# Approximate values from a learned model for materials that may not exist (not simulated directly)

monoclinic PrBiN8O8 (Pm) / ML-HSE06 (remark: 4f levels left out) / predicted band gap 4.3 eV
trigonal NaTl3W2O8 (P-3m1) / ML-HSE06 / predicted band gap 4.6 eV
monoclinic Sc2SnSe5 (P2/c) / ML-HSE06 / predicted band gap 0.7 eV
monoclinic LiHg2B3O6 (C2/m) / ML-G0W0 with spin-orbit coupling / predicted band gap 4.0 eV
orthorhombic BaCuAlS3 (Pmn2_1) / ML-HSE06 / predicted band gap 2.6 eV
orthorhombic SnEr2Te4 (Pnma) / ML-HSE06 (remark: 4f levels left out) / predicted band gap 1.4 eV
tetragonal CuZn2AlSe4 (I-42m) / ML-GW (G0W0@r2SCAN) / predicted band gap 2.0 eV
rhombohedral CaMg2Cu2Sn2 (R-3m) / ML-HSE06 / predicted band gap 0.0 eV
triclinic Zn6Si2MoN8 (P-1) / ML-HSE06 / predicted band gap 1.1 eV
orthorhombic Cs7H5O (Cmcm) / ML-HSE06 / predicted band gap 2.9 eV
rhombohedral ordered Hg0.5Cd0.5Te (R-3) / ML-HSE06+D3 / predicted band gap 1.1 eV
Ag2Au4Ga3Al3O12 (C2/m) / ML-HSE06 / predicted band gap 1.8 eV
trigonal Hf2COTe (P3m1) / ML-GW (G0W0@r2SCAN) / predicted band gap 0.6 eV
rhombohedral K5H4Br (R-3m) / ML-HSE06 / predicted band gap 4.5 eV
CsNbO3 (Pbcm) / ML-HSE06 / predicted band gap 5.7 eV
MgZrAs2Se6 (P1) / ML-HSE06 / predicted band gap 1.4 eV
MgTi3Re2O12 (P42/mnm) / ML-HSE06 / predicted band gap 0.8 eV
tetragonal Ag5BiF8 (I-4) / ML-HSE06 / predicted band gap 3.3 eV
tetragonal Mg23Zn8SnS32 (P-42m) / ML-HSE06 / predicted band gap 2.1 eV
monoclinic BeB5As3 (P2/m) / an ML model of an optimally tuned hybrid / predicted band gap 1.4 eV
rhombohedral Na4IrO6 (R-3c) / ML-HSE06 / predicted band gap 1.0 eV
tetragonal In7Co7Te7Rh3PbO48 (P4mm) / ML-HSE06 / predicted band gap 1.4 eV
triclinic NbSe3Br (P-1) / ML-HSE06 / predicted band gap 1.3 eV
orthorhombic Sn3WS6 (Ibam) / ML-HSE06 / predicted band gap 1.2 eV
trigonal C7H3N2AgO6 (P3_121) / ML-HSE06 / predicted band gap 2.7 eV
orthorhombic Tl2Zn3Te4 (Ibam) / ML-HSE06 / predicted band gap 1.5 eV
tetragonal Zn4PoTe3 (I-42m) / ML-HSE06 / predicted band gap 1.8 eV
monoclinic Si7SnP4Os (Cm) / ML-GW (G0W0@r2SCAN) / predicted band gap 1.0 eV
monoclinic Hf3MgSi3O13 (C2/m) / ML-DD-r2SCANH with spin-orbit coupling / predicted band gap 8.3 eV
monoclinic CuSc2O3(TeO3) (P2_1/c) / ML-HSE06 / predicted band gap 3.1 eV
InF3 (Pnma) / ML-HSE06 / predicted band gap 6.0 eV
tetragonal NaFe2F6 (P4_2nm) / ML-HSE06 / predicted band gap 1.4 eV